Output of a DFT surrogate for possibly hypothetical materials (not simulated directly)

film of Ca3WO6 (001) [P21/c] on Sb2TeSe2 (0001) [R3m] | ML-r2SCAN+rVV10 with HSE06 band edges | valence-band offset (Ca3WO6 minus Sb2TeSe2): -1.91 eV
P4mm BaTiO3(110) on Cmcm Al2TiO5(010) | ML-r2SCAN+rVV10 with HSE06 band edges | valence-band offset (BaTiO3 minus Al2TiO5): 0.43 eV
film of RbHgF3 (110) [Pm-3m] on AgCd2GaS4 (100) [Pmn21], lattice match 2 | ML-r2SCAN+rVV10 with HSE06 band edges | valence-band offset (RbHgF3 minus AgCd2GaS4): -0.99 eV
film of Ca2PI (0001) [R-3m] on MoO3 (100) [Pnma] | ML-r2SCAN+rVV10 with HSE06 band edges | valence-band offset (Ca2PI minus MoO3): 2.73 eV
film of CaCl2 (010) [Pnnm] on Li2Te (111) [Fm-3m] | ML-r2SCAN+rVV10 with HSE06 band edges | valence-band offset (CaCl2 minus Li2Te): -3.31 eV
film of CaF2 (110) [Fm-3m] on Ge (111) [Fd-3m] | ML-r2SCAN+rVV10 with HSE06 band edges | valence-band offset (CaF2 minus Ge): -5.73 eV
film of TbN (100) [Fm-3m] on La2O3 (110) [Ia-3] | ML-r2SCAN+rVV10 with HSE06 band edges (remark: 4f levels left out) | valence-band offset (TbN minus La2O3): 2.52 eV
film of BaTiO3 (010) [Amm2] on SrZn2P2 (10-11) [P-3m1] | ML-r2SCAN+rVV10 with HSE06 band edges | valence-band offset (BaTiO3 minus SrZn2P2): -3.50 eV
film of Cu2WS4 (001) [I-42m] on AgTcO4 (001) [I41/a] | ML-r2SCAN+rVV10 with HSE06 band edges | valence-band offset (Cu2WS4 minus AgTcO4): 0.93 eV
film of CuRhO2 (01-12) [R-3m] on LaAs (100) [Fm-3m] | ML-r2SCAN+rVV10 with HSE06 band edges | valence-band offset (CuRhO2 minus LaAs): -1.08 eV
film of Ba2SnO4 (001) [I4/mmm] on MgF2 (100) [P42/mnm], lattice match 2 | ML-r2SCAN+rVV10 with HSE06 band edges | valence-band offset (Ba2SnO4 minus MgF2): 5.55 eV
F-43m AlP(110) on I-42d CuAlTe2(001) | ML-r2SCAN+rVV10 with HSE06 band edges | valence-band offset (AlP minus CuAlTe2): -0.82 eV
P4/nmm WO3(001) on P63/mmc MoTe2(0001) | ML-r2SCAN+rVV10 with HSE06 band edges | valence-band offset (WO3 minus MoTe2): -2.06 eV
film of YOF (0001) [R-3m] on YCuS2 (100) [Pnma] | ML-r2SCAN+rVV10 with HSE06 band edges | valence-band offset (YOF minus YCuS2): -2.48 eV
film of ZnSe (110) [F-43m] on In2O3 (100) [Ia-3] | ML-r2SCAN+rVV10 with HSE06 band edges | valence-band offset (ZnSe minus In2O3): 1.86 eV
film of NbRuSb (110) [F-43m] on K2PtCl4 (111) [P4/mmm] | ML-r2SCAN+rVV10 with HSE06 band edges | valence-band offset (NbRuSb minus K2PtCl4): 1.96 eV
film of La2O3 (01-11) [P-3m1] on KPrS2 (0001) [R-3m] | ML-r2SCAN+rVV10 with HSE06 band edges (remark: 4f levels left out) | valence-band offset (La2O3 minus KPrS2): -2.04 eV
Fm-3m MgSe(100) on P-3m1 La2O3(0001) | ML-r2SCAN+rVV10 with HSE06 band edges | valence-band offset (MgSe minus La2O3): 1.59 eV
film of MgTe2 (100) [Pa-3] on SrV2O6 (100) [Pnma] | ML-r2SCAN+rVV10 with HSE06 band edges | valence-band offset (MgTe2 minus SrV2O6): 3.62 eV
film of BaTe3 (100) [P-421m] on MgAl2Se4 (0001) [R-3m], lattice match 2 | ML-r2SCAN+rVV10 with HSE06 band edges | valence-band offset (BaTe3 minus MgAl2Se4): -0.32 eV
film of Bi2GeO5 (100) [Cmc21] on CaMg2As2 (0001) [P-3m1] | ML-r2SCAN+rVV10 with HSE06 band edges | valence-band offset (Bi2GeO5 minus CaMg2As2): -2.71 eV
film of Cu3TaS4 (110) [P-43m] on LaTaO4 (001) [P21/c] | ML-r2SCAN+rVV10 with HSE06 band edges | valence-band offset (Cu3TaS4 minus LaTaO4): 2.15 eV
film of NaErS2 (0001) [R-3m] on Si (100) [Fd-3m], lattice match 3 | ML-r2SCAN+rVV10 with HSE06 band edges (remark: 4f levels left out) | valence-band offset (NaErS2 minus Si): -0.78 eV
film of InAs (100) [F-43m] on Si (100) [Fd-3m], lattice match 3 | ML-r2SCAN+rVV10 with HSE06 band edges | valence-band offset (InAs minus Si): 0.05 eV
film of BaTe (100) [Fm-3m] on BiI3 (01-12) [R-3] | ML-r2SCAN+rVV10 with HSE06 band edges | valence-band offset (BaTe minus BiI3): 1.18 eV
film of AlAs (110) [F-43m] on BiI3 (01-12) [R-3] | ML-r2SCAN+rVV10 with HSE06 band edges | valence-band offset (AlAs minus BiI3): 0.87 eV
film of BaCl2 (001) [Pnma] on BiVO4 (110) [C2/c] | ML-r2SCAN+rVV10 with HSE06 band edges | valence-band offset (BaCl2 minus BiVO4): -0.51 eV
film of BeO (11-20) [P63mc] on CaO2 (001) [I4/mmm] | ML-r2SCAN+rVV10 with HSE06 band edges | valence-band offset (BeO minus CaO2): -1.56 eV
film of LiBr (100) [Fm-3m] on WS2 (0001) [P63/mmc] | ML-r2SCAN+rVV10 with HSE06 band edges | valence-band offset (LiBr minus WS2): -1.63 eV
film of Sr3SiO5 (101) [P4/ncc] on LaFeO3 (110) [Pnma] | ML-r2SCAN+rVV10 with HSE06 band edges | valence-band offset (Sr3SiO5 minus LaFeO3): -0.37 eV
film of KI (100) [Fm-3m] on CaO (100) [Fm-3m] | ML-r2SCAN+rVV10 with HSE06 band edges | valence-band offset (KI minus CaO): -0.59 eV
F-43m TaRuSb(110) on Fd-3m Si(110), fit 2 | ML-r2SCAN+rVV10 with HSE06 band edges | valence-band offset (TaRuSb minus Si): -0.16 eV